Properties predicted by machine learning for known or invented materials:

According to ML-r2SCAN+rVV10, Cs6SCl4 (R-3c, #167) has a B0 of 13.9 GPa.
According to ML-r2SCAN, CaHfTaF11 (calcium hafnium tantalum fluoride) (Pc, #7) has an εs of 6.7.
According to ML-r2SCAN, a (100) slab of Tc4HgOs4N (technetium mercury osmium nitride) (Pnma, #62) has a work function of 4.89 eV.
According to ML-r2SCAN+rVV10, Hf3Te2 (hafnium telluride) (I4/mmm, #139) (remark: without LO-TO splitting) has a highest optical phonon frequency at Γ of 176 cm-1.
At the ML-r2SCAN level, C12H14N2O2 (P21) shows a mh* of 6.6 m₀.
At the ML-r2SCAN+rVV10 level, a neutral vacant Li site (Vac_{Li}) in Cs6Li3Ta2SbTe12 (Fddd, #70) (under lithium-rich conditions) shows a defect formation enthalpy ΔHf of 2.61 eV.
According to ML-r2SCAN, Ca3Zn4B2Rh2W3 (P1, #1) has a bare plasma frequency ωpl of 2.43 eV.
According to ML-HSE06, a vacant Ag site (Vac_{Ag}) in AlZn6Ga2Ag3S12 (Cc, #9) (remark: further charges may be stable) has an ε(0/−1) − Ev of 0.16 eV.
At the ML-r2SCAN level, a neutral vacant S site (Vac_{S}) in LuAgZrS4 (lutetium silver zirconium sulfide) (P4_122, #91) (under sulfur-rich conditions) shows a defect formation enthalpy ΔHf of 2.93 eV.
At the ML-r2SCAN+rVV10 with HSE06 band edges level, K on Ba's site in Ba2GaGeN (P21/m) (in the growth that favours it most) (remark: further charges may be stable) shows a defect formation energy with EF halfway between the VBM and CBM of 0.74 eV.
According to ML-r2SCAN, RbTaVO5F (Cc) has an estimated E_gap of 2.93 eV.
According to ML-r2SCAN+rVV10, a CoAl(110) coating on V2C(110) (remark: this method failed a lab check) has a W_sep of 3.84 J m-2.
At the ML-HSE06 + spin-orbit coupling level, the Si0.59375Ge0.28125Sn0.125/SiGe (31.25% Ge) heterojunction, pseudomorphic on Ge0.875Sn0.125(001) (remark: this method failed a lab check) shows a VBO (Si0.59375Ge0.28125Sn0.125 − Si0.6875Ge0.3125) of 0.03 eV.
According to ML-r2SCAN+rVV10 with HSE06 band edges, P42/mnm GeO2(110) on I-42d CuGaS2(103) has a VBO (GeO2 − CuGaS2) of -2.72 eV.
According to ML-r2SCAN+rVV10, Na2(CH3)H2 (Cm, #8) has a B0 of 19.2 GPa.
According to an ML model of a dielectric-dependent hybrid + spin-orbit coupling, the AgNb0.75Sb0.25O3/AgNbO3 heterojunction, pseudomorphic on NdGaO3(001) (remark: this method failed a lab check) has a VBO (AgNb0.75Sb0.25O3 − AgNbO3) of -0.26 eV.
According to ML-r2SCAN, Sr2LaGaV2O9 (C2) has an electron effective mass m* of 2.44 m₀.
At the ML-r2SCAN level, a (010) slab of Sr2NiGa3 intermetallic (Pmm2, #25) shows a work function of 2.44 eV.
At the ML-HSE06 + spin-orbit coupling level, the CdMgSe (37.5% Cd)/CdS heterojunction, pseudomorphic on Cd0.375Mg0.625Se(110) (remark: this method failed a lab check) shows a CBO (CdS − Cd0.375Mg0.625Se) of -0.69 eV.
At the ML-r2SCAN+rVV10 level, Li2MgH4 (lithium magnesium hydride) (Cmmm, #65) shows a shear modulus of elasticity of 25.6 GPa.
At the ML-r2SCAN level, a single vanadium impurity atom in ω-Ti shows a solution energy relative to the elemental solute of 0.48 eV.
According to ML-r2SCAN, a-Si0.52Mg0.48O1.01N0.34 (remark: a learned potential made the glass) has a static k value of 8.2.
According to ML-r2SCAN+rVV10, a-ZrO2–SnO2–In2O3 (56.4 mol% ZrO2, 33.1 mol% SnO2, 10.5 mol% In2O3) (remark: a learned potential made the glass) has a mass density (ρ) of 6.03 g/cc.
At the ML-PBEsol level, La2Fe4Co3Si2B4 (P6_3/mmc, #194) shows an estimated E_gap of 0.00 eV.
At the ML-r2SCAN level, a (201) slab of YCu3Si2 (yttrium copper silicide) (C2/m, #12) shows a work function of 3.66 eV.
At the ML-DD-r2SCANH with spin-orbit coupling level, SrMnWO6 (strontium manganese tungsten oxide) (R-3, #148) shows an estimated E_gap of 4.50 eV.
At the ML-r2SCAN+rVV10 level, the (001) US2Br2 surface (P-1, #2) shows a valence band maximum below the vacuum level of 6.18 eV.
According to ML-HSE06, La2Ag2NiO4 (lanthanum silver nickel oxide) (P4/mmm, #123) has an estimated E_gap of 0.00 eV.
According to ML-r2SCAN+rVV10 with HSE06 band edges, RuAl(110) on ZrSiO4(100) (zircon structure) has an n-type SBH of 2.07 eV.
At the ML-r2SCAN level, the (001) Si2As2H7 surface (P-1, #2) shows a surface energy of 0.03 J m-2.
According to ML-r2SCAN, SrSe (strontium selenide) (P6_3mc, #186) has an electronic dielectric permittivity εel (r2SCAN meta-GGA) of 4.01.
According to ML-HSE06, Sn2BiP (tin bismuth phosphide) (R-3m, #166) has an estimated E_gap of 0.00 eV.